compound	space group	case	theory	remark	result
KSrPaO₄	#107	-	ML-r²SCAN	-	hole mass 1.90 m_e
amorphous Y67Si27La6 oxide	-	-	an ML model of a learned potential	-	density 4.62 g/cm³
Ca₂GaFe₅	#107	-	ML-r2SCAN+rVV10	-	bulk modulus B 65 GPa
amorphous Fe41Al40Y19 oxynitride with 10% N	-	-	ML-r²SCAN	a learned potential made the glass	static k value 13.3
amorphous germanium zinc gallium tungsten oxide (Zn/(Ge+Zn+Ga+W) = 0.38, Ga/(Ge+Zn+Ga+W) = 0.15, W/(Ge+Zn+Ga+W) = 0.06)	-	-	ML-r2SCAN+rVV10	a learned potential made the glass	E-modulus 75 GPa
V₂C/N-terminated diamond(001) interface	-	-	ML-r2SCAN with HSE06 band edges	this method failed a lab check	n-type SBH 3.37 eV
AgBSe₁₁S₃	#25	-	ML-r2SCAN+rVV10	-	bulk modulus B 17.5 GPa
HfAuAl	F-43m	temperature: 300	ML-r²SCAN	-	average lattice thermal conductivity κL at 300 K without isotope scattering (Boltzmann transport equation, r2SCAN) 30.4 W m-1 K-1
Hf₂Ti₃GeO₁₂	#2	(10-3) surface	ML-r²SCAN	-	surface formation energy 1.15 J/m^2
Al₂SbO₅	#160	-	ML-r²SCAN	-	predicted band gap 2.08 eV
amorphous Te-Zn-In (9 at.% Zn and 8 at.% In, balance Te)	-	-	ML-r2SCAN+rVV10	a learned potential made the glass	density 5.71 g/cm³
Sr₅BeBiAs₁₄P	#4	-	ML-r2SCAN and r2SCAN+rVV10	-	ε∞ 10.6
Si₂₀H₁₄O₂	#2	S(O)	ML-HSE06	further charges may be stable	(+1/0) charge transition level above the VBM 0.01 eV
amorphous Al45Ta30Zr25 oxide	-	-	ML-r2SCAN with HSE06's shift	a learned potential made the glass; this method failed a lab check	predicted band gap energy by the Tauc method 4.97 eV
In2SnO5	Pc	-	ML-r2SCAN+rVV10	-	bulk modulus B 178 GPa
HfSiO₄	#1	Hf and Si on each other's sites, charge: 0	ML-r²SCAN	-	E_f (close antisite pair) 3.08 eV
CdAg₂	#227	(311) surface	ML-r²SCAN	-	vacuum work function 4.16 eV
ZnCdS (Zn fraction 0.1875)–Al₀.₄₃₇₅Ga₀.₅₆₂₅As₀.₈₁₂₅Sb₀.₁₈₇₅ heterointerface, strained to InP (001)	-	-	ML-HSE06 with spin–orbit coupling	this method failed a lab check	conduction band discontinuity ΔEc (positive if higher in Al₀.₄₃₇₅Ga₀.₅₆₂₅As₀.₈₁₂₅Sb₀.₁₈₇₅) 0.61 eV
Ni₃Co/HfO₂ interface, interfacial oxygen 2 nm⁻²	-	-	ML-r²SCAN	a learned potential made the glass; this method failed a lab check	effective work function 4.69 eV
Ti	#194	dilute Se solute	ML-r²SCAN	-	E_sol relative to the pure solute element -1.10 eV
amorphous tin aluminum zinc oxide (Al/(Sn+Al+Zn) = 0.29, Zn/(Sn+Al+Zn) = 0.24)	-	-	ML-r2SCAN+rVV10	a learned potential made the glass	formation energy per atom (E_form) -2.12 eV per atom
Ag₂NbSbO₆	#148	-	an ML model of an optimally tuned hybrid with spin-orbit coupling	-	predicted band gap 3.59 eV
Zr₆Sc₃Zn₆Ir₄Pt₉	#10	-	ML-r²SCAN	-	E_f -0.97 eV per atom
(Nb,Hg)Ox-inserted amorphous SiO₂/HfO₂ (inserted cations: 75% Nb, 25% Hg)	-	-	ML-r²SCAN	a learned potential made the glass; this method failed a lab check; the HfO2 is largely crystalline	gate threshold voltage shift -0.482 V